Surrogate-model predictions

crystal & theory & remark & result \\
\hline
hexagonal LaZn$_5$(0001)/tetragonal BaTiO$_3$(100) & surrogate r2SCAN+rVV10 & this method failed a lab check: work of separation & interface separation energy 1.7 J/m^2 \\
P63/mmc CrSb(10-10) on Fm-3m Na2O(111) & surrogate r2SCAN+rVV10 & this method failed a lab check: work of separation & interface separation energy 0.43 J/m^2 \\
Pm-3m ScPt(110) on Fm-3m Tl2PtCl6(110) & surrogate r2SCAN+rVV10 & this method failed a lab check: work of separation & interface separation energy 1.73 J/m^2 \\
face-centered cubic Pt(111)/rhombohedral MgTiO$_3$(01$\bar{1}$2) & surrogate r2SCAN+rVV10 & this method failed a lab check: work of separation & interface separation energy 1.64 J/m^2 \\
fcc Cu(111)/tetragonal HgCdTe$_2$(001) [zincblende (100)] & surrogate r2SCAN+rVV10 & this method failed a lab check: work of separation & interface separation energy 1.1 J/m^2 \\
Sr(111) deposited on zircon-structured YVO$_4$(110) & surrogate r2SCAN+rVV10 & this method failed a lab check: a work of adhesion's change between two substrates & work of interfacial separation per unit area 1.16 J/m^2 \\
cubic ScPd$_3$(110)/orthorhombic YGe$_3$(021) & surrogate r2SCAN+rVV10 & - & interface separation energy 3.05 J/m^2 \\
orthorhombic NiGe(011)/NaCl-type TbAs(100) & surrogate r2SCAN+rVV10 & - & interface separation energy 1.34 J/m^2 \\